Q: What does ML-r2SCAN+rVV10 give for Fm-3m Pt(100) on Fd-3m LiGa(111)?
A: The contact potential difference is 2.7 eV.